# ML estimates

According to ML-r2SCAN meta-GGA, crystalline W3TaC4 on amorphous SiO2 (remark: a learned potential made the glass; this method failed a lab check) has an effective work function of 4.18 eV.
According to ML-r2SCAN meta-GGA, the interface between IrV and a-HfO<sub>2</sub> (remark: a learned potential made the glass; this method failed a lab check) has an effective work function of 4.17 eV.
According to ML-r2SCAN meta-GGA, the interface between largely disordered Ru<sub>3</sub>Lu and a-HfO<sub>2</sub> (remark: a learned potential made the glass; this method failed a lab check) has an effective work function of 4.00 eV.
According to ML-r2SCAN meta-GGA, the interface between PtRh and a-ZrO<sub>2</sub> (remark: a learned potential made the glass; this method failed a lab check) has an effective work function of 4.97 eV.